ML-r2SCAN predicts that the (10-10) surface of YInO3 in P63/mmc has a filled surface-state position with respect to the VB maximum of 0.339 eV.
ML-r2SCAN+rVV10 gives the barium indium bismuth oxide BaIn2Bi2O in P4/mmm a lightness (L*) of 74.9.
ML-r2SCAN+rVV10 predicts that LaCuO3 (11-20) (R-3c)/CaAg (010) (Cmcm) has a shortest film–substrate distance of 2.11 angstrom.
ML-r2SCAN predicts that the iridium osmium antimonide IrOs4Sb12 in Pm has an ε″(633 nm) of 11.1.